# Approximate values from a learned model for possibly hypothetical materials (not simulated directly)

We ran ML-r²SCAN on the a-HfSiO4/PtSn interface (remark: a learned potential made the glass; this method failed a lab check) and found that its gate electrode EWF is 4.62 eV. When ScMg2AsN4 [Pmn2_1] is calculated with ML-HSE, the predicted bandgap energy is 4.06 eV. We ran ML-r²SCAN on Cu2CaO4(001) [Pmna] (from the bulk band edges) and found that its ionization potential is 6.91 eV. We ran ML-HSE on PuYCa2Rb2Cl12 [I4cm] and found that its predicted bandgap energy is 3.67 eV. When amorphous Ta0.63Zr0.37O2.315 is calculated with ML-r²SCAN (remark: a learned potential made the glass), the zero-frequency dielectric constant is 20.4. We ran ML-DD-RSH-CAM on Ta on the Mg site in TaMg2N3 [Cmc2_1] (remark: further charges may be stable) and found that its (-/0) CTL above the VBM is 4.47 eV. When the In0.1875Ga0.8125As0.5625P0.4375/InAsP (68.75% P) interface on a (001) In0.625Ga0.375P substrate is calculated with ML-HSE06+SOC (remark: this method failed a lab check), the VBO (first layer − the second layer) is -0.03 eV. We ran ML-r2SCAN+rVV10 on amorphous Al0.41H0.59 (mass density 1.881 g cm⁻³) (remark: a learned potential made the glass) and found that its Young's modulus is 75 GPa. When KHF2 [I4/mcm] is calculated with ML-r²SCAN, the static ε_r is 6.20. We ran ML-r²SCAN on Au5Ni2(10-2) [C2/c] and found that its electron work function is 5.06 eV. We ran ML-r²SCAN on Sn2PtPd9 [P4/mmm] and found that its predicted bandgap energy is 0.00 eV. We ran ML-r²SCAN on amorphous Ge0.58Mg0.36Si0.06O1.64 (remark: a learned potential made the glass) and found that its zero-frequency dielectric constant is 8.4. When amorphous SiO2/HfO2 with an oxide layer of 75% Ce and 25% U is calculated with ML-r²SCAN (remark: a learned potential made the glass; this method failed a lab check; the HfO2 is largely crystalline), the threshold-voltage change (ΔV_TH) is -0.432 V. We ran ML-r²SCAN on Ga4Mg7Ba3(112) [C2/m] and found that its electron work function is 3.08 eV. When the (201) surface of W3Ge2 [P4/mbm] is calculated with ML-RPBE, the DFT (RPBE) adsorption energy for H* is -0.65 eV. We ran ML-r2SCAN with HSE06 band edges on an Ir/c-BN(110) Schottky contact (remark: this method failed a lab check) and found that its Schottky barrier height for electrons is 3.30 eV. When Sn3Ca2O8 [P6_3mc] is calculated with ML-r2SCAN, without spin-orbit coupling, over all directions, the CBM effective mass is 0.37 mₑ. We ran ML-r2SCAN+rVV10 with HSE06 band edges on R-3m KSmS2(0001) on R-3c Al2O3(0001) (remark: 4f levels left out) and found that its VBO (film − the substrate) is 2.34 eV. We ran ML-r²SCAN on Al2SeS [P3m1] and found that its electronic dielectric permittivity ε_el (r2SCAN meta-GGA) is 5.51. We ran ML-r²SCAN on ZnCu2Ce2(211) [Immm] and found that its electron work function is 3.04 eV. We ran ML-HSE on RhSnCuMgS2 [P1] and found that its predicted bandgap energy is 0.42 eV. We ran ML-r2SCAN+rVV10 with HSE06 band edges on Cu3Au(111) on Ca-ended CaTiO3(010) (orthorhombic perovskite structure) and found that its Schottky barrier height for electrons is 1.29 eV. We ran ML-RPBE on La2BCu(001) [Amm2] and found that its DFT (RPBE) adsorption energy for O* is -2.55 eV. When amorphous Mg0.52Sr0.22Ta0.19Si0.07O1.355 is calculated with an ML model of a learned potential, the mass density ρ_m is 4.70 g cm⁻³.